Machine-learning estimates, not calculations

| crystal | symmetry | system | method | migration barrier [eV] |
|---|---|---|---|---|
| 4H-SiC | - | Ni diffusing interstitially, +2 charge state | estimated r2SCAN | 2.38 |
| zinc-blende GaAs | - | P diffusing interstitially, +3 charge state | ML-r2SCAN | 1.21 |
| HfO2 | P21/c | Ru migration by the interstitial mechanism, monoclinic, charge +3 | ML-predicted HSE06 | 3.48 |
| zinc-blende ZnTe | - | H diffusing interstitially, +1 charge state | ML-predicted r2SCAN | 0.5 |